| Crystal | Symmetry | System | Theory | Remark | Result |
|---|---|---|---|---|---|
| tetragonal Pt-Be compound PtBe2 | I4/mmm | - | ML-r2SCAN meta-GGA | - | bulk modulus 189 GPa |
| Hf2Te (001)/Cu2ZnSnS4 (100) interface | - | - | ML-r2SCAN+rVV10 with HSE06 band edges | this method failed a lab check | electron barrier 0.42 eV |
| ZnS0.25Te0.75/GaAs0.8125P0.1875 on Zn0.3125Mg0.6875S(001) | - | - | ML-HSE06 with spin–orbit coupling | this method failed a lab check | hole barrier from the first layer into the second 0.13 eV |
| Ag2CdSnSe2S2 | Fmm2 | In on Cd's site | ML-r2SCAN+rVV10 with HSE06 band edges | further charges may be stable | transition level above valence band (0/-1) 1.08 eV |